Predictions of a model fitted to DFT for known or invented materials (not simulated directly):

formula	space group	case	functional	E_form [eV]
Co2Ge(P2O7)2	P-1	neutral O monovacancy (V_O), O-rich	ML-r2SCAN+U	4.20